ML-DFT (r2SCAN) predicts that the monoclinic Au₃SrSi₂(110) surface [C2/m, monoclinic] has an electron work function of 3.74 eV.